Surrogate-model predictions

crystal & system & functional & remark & -2/-4 thermodynamic level below the CBM [eV] \\
\hline
monoclinic HfO2 & Ca at a site normally held by Hf and C substituting for Hf side by side & estimated HSE06 & shallow levels aren't counted & 1.01 \\